Estimates for ideal, clean interfaces

{"compound": "TiN(001) on HfC(110) (rock salt structure)", "method": "ML-estimated r2SCAN+rVV10", "remark": "this method has passed no lab check, and failed one on pairs that react", "separation work [J/m^2]": 2.88}
{"compound": "hexagonal CuS(0001)/anti-ThCr2Si2-type La2BiO2(101) junction", "method": "ML-estimated r2SCAN+rVV10", "ideal work of separation (W_sep) [J/m^2]": 1.6}
{"compound": "ε-Ni3N(0001)/full-Heusler Co2FeAl(110) junction", "method": "ML-estimated r2SCAN+rVV10", "ideal work of separation (W_sep) [J/m^2]": 4.37}
{"compound": "Ta-terminated tungsten carbide-structured TaN(10−11) covered by Ba(110)", "method": "ML-estimated r2SCAN+rVV10", "remark": "this method has passed no lab check, and failed one on pairs that react", "separation work [J/m^2]": 1.97}
{"compound": "hexagonal WC(11-20)/rhombohedral Fe2O3(01-12) junction", "method": "ML-estimated r2SCAN+rVV10", "remark": "this method failed a lab check: work of separation", "ideal work of separation (W_sep) [J/m^2]": 3.3}
{"compound": "L12 Ni3Si(110)/orthorhombic Hf3AlN(021) junction", "method": "ML-estimated r2SCAN+rVV10", "ideal work of separation (W_sep) [J/m^2]": 4.97}
{"compound": "hexagonal PtSb(10-10)/bcc Cr(110) junction", "method": "ML-estimated r2SCAN+rVV10", "ideal work of separation (W_sep) [J/m^2]": 3.02}
{"compound": "CsCl-type TiTc(111)/γ-Mg2GeO4(111) junction", "method": "ML-estimated r2SCAN+rVV10", "remark": "this method failed a lab check: work of separation", "ideal work of separation (W_sep) [J/m^2]": 2.43}